Estimated by a model fitted to DFT

We ran ML-predicted r2SCAN+rVV10 on the YZn(111)/CoSn(10-10) interface and found that its ideal work of separation is 3.07 J m⁻².

We ran ML-predicted r2SCAN+rVV10 on the Pb(110)/PbSe(110) interface (remark: this method failed a lab check: work of separation) and found that its ideal work of separation is 0.67 J m⁻².

We ran ML-predicted r2SCAN+rVV10 on the SrHg(110)/Al(100) interface and found that its ideal work of separation is 1.63 J m⁻².

We ran ML-predicted r2SCAN+rVV10 on Cu(001) in contact with rock salt-type LiF(110) (remark: this method failed a lab check: a work of adhesion's change between two substrates) and found that its ideal work of separation is 0.56 J m⁻².

When the CaS(100)/BaZrN<sub>2</sub>(001) interface is calculated with ML-predicted r2SCAN+rVV10, the ideal work of separation is 1.12 J m⁻².

We ran ML-predicted r2SCAN+rVV10 on the Be(0001)/CoSn(0001) interface and found that its ideal work of separation is 3.86 J m⁻².

We ran ML-predicted r2SCAN+rVV10 on the RhSi(110)/W<sub>2</sub>C(010) interface and found that its ideal work of separation is 4.01 J m⁻².

When Pm-3m NbIr3(100) on Fm-3m YB12(111) is calculated with ML-predicted r2SCAN+rVV10, the ideal work of separation is 5.89 J m⁻².

We ran ML-predicted r2SCAN+rVV10 on Fm-3m Co2FeGa(111) on I4/mcm Ni2B(110) and found that its ideal work of separation is 6.11 J m⁻².

When Ni(001) on OsO2(101) (rutile structure) is calculated with ML-predicted r2SCAN+rVV10 (remark: this method has passed no lab check, and failed one on pairs that react), the ideal work of separation is 3.11 J m⁻².

When the LiTl(100)/HoRh(111) interface is calculated with ML-predicted r2SCAN+rVV10, the ideal work of separation is 2.22 J m⁻².

When the MnGa(001)/Cr<sub>3</sub>Si(100) interface is calculated with ML-predicted r2SCAN+rVV10, the ideal work of separation is 4.4 J m⁻².

When the Au(110)/TaSb<sub>2</sub>(10-1) interface is calculated with ML-predicted r2SCAN+rVV10, the ideal work of separation is 1.55 J m⁻².

We ran ML-predicted r2SCAN+rVV10 on the NiS(10-11)/ThIr<sub>5</sub>(11-21) interface and found that its ideal work of separation is 2.88 J m⁻².

When the LaB<sub>6</sub>(111)/Bi<sub>3</sub>Se<sub>4</sub>(0001) interface is calculated with ML-predicted r2SCAN+rVV10, the ideal work of separation is 0.39 J m⁻².

We ran ML-predicted r2SCAN+rVV10 on the Ti<sub>5</sub>Si<sub>3</sub>(10-10)/ferroelectric orthorhombic ZrO<sub>2</sub>(110) interface (remark: this method failed a lab check: work of separation) and found that its ideal work of separation is 3.07 J m⁻².

We ran ML-predicted r2SCAN+rVV10 on RuAl(110) in contact with cubic perovskite-type KMgF<sub>3</sub>(110) (remark: this method failed a lab check: a work of adhesion's change between two substrates) and found that its ideal work of separation is 0.56 J m⁻².

When the cubic CdSe(100)/BaSnO<sub>3</sub>(100) interface is calculated with ML-predicted r2SCAN+rVV10, the ideal work of separation is 1.16 J m⁻².

When the Li<sub>2</sub>S(110)/Li<sub>2</sub>Te(111) interface is calculated with ML-predicted r2SCAN+rVV10, the ideal work of separation is 0.56 J m⁻².

When the TiAlN<sub>2</sub>(110) [rock salt (100)]/CoGa(110) interface is calculated with ML-predicted r2SCAN+rVV10, the ideal work of separation is 2.03 J m⁻².

We ran ML-predicted r2SCAN+rVV10 on the Sn(100)/K<sub>2</sub>PtS<sub>2</sub>(011) interface (remark: this method failed a lab check: work of separation) and found that its ideal work of separation is 0.39 J m⁻².

When the La<sub>2</sub>Pd<sub>2</sub>O<sub>5</sub>(100)/CeO<sub>2</sub>(111) interface is calculated with ML-predicted r2SCAN+rVV10, the ideal work of separation is 1.1 J m⁻².

We ran ML-predicted r2SCAN+rVV10 on Fm-3m Cs2GeF6(111) on Fm-3m RbI(100) and found that its ideal work of separation is 0.17 J m⁻².

When the Ni<sub>3</sub>Se<sub>2</sub>(10-11)/SrIn<sub>2</sub>P<sub>2</sub>(0001) interface is calculated with ML-predicted r2SCAN+rVV10 (remark: this method failed a lab check: work of separation), the ideal work of separation is 1.33 J m⁻².

When CuZn(110) in contact with rock salt-type NbC(001) is calculated with ML-predicted r2SCAN+rVV10 (remark: this method has passed no lab check, and failed one on pairs that react), the ideal work of separation is 1.94 J m⁻².

We ran ML-predicted r2SCAN+rVV10 on the NbAs(001)/TmAu(111) interface and found that its ideal work of separation is 3.01 J m⁻².

We ran ML-predicted r2SCAN+rVV10 on the Re(10-10)/BaSnO<sub>3</sub>(110) interface (remark: this method failed a lab check: work of separation) and found that its ideal work of separation is 2.45 J m⁻².

When the Zr<sub>3</sub>Te(100)/NiB(010) interface is calculated with ML-predicted r2SCAN+rVV10, the ideal work of separation is 2.88 J m⁻².

When W(110) on K-ended KMgF3(001) (cubic perovskite structure) is calculated with ML-predicted r2SCAN+rVV10 (remark: this method failed a lab check: a work of adhesion's change between two substrates), the ideal work of separation is 0.31 J m⁻².

We ran ML-predicted r2SCAN+rVV10 on Sn(100) on TiAl-ended Ti3AlC(111) (antiperovskite structure) (remark: this method has passed no lab check, and failed one on pairs that react) and found that its ideal work of separation is 2.71 J m⁻².

When P63/mmc AuSn(0001) on Pnma GeS(100) is calculated with ML-predicted r2SCAN+rVV10 (remark: this method failed a lab check: work of separation), the ideal work of separation is 0.87 J m⁻².

When the Ru<sub>5</sub>Si<sub>3</sub>(010)/NaNO<sub>3</sub>(10-14) interface is calculated with ML-predicted r2SCAN+rVV10 (remark: this method failed a lab check: work of separation), the ideal work of separation is 0.74 J m⁻².